Surrogate-model predictions for known or invented materials (not first-principles results).

Formula & Symmetry & Functional & Mean sound speed [km/s] \\
\hline
FrAu$_{3}$Se$_{2}$ & P$\bar{3}$m1 & ML-r²SCAN+rVV10 & 1.090 \\
Cs$_{3}$Au$_{7}$ & Cmmm & ML-r2SCAN & 1.35 \\
K$_{7}$Tl$_{7}$O$_{6}$ & C2 & ML-r2SCAN & 1.56 \\
AuTeS$_{4}$ & P2/m & ML-r2SCAN & 1.88 \\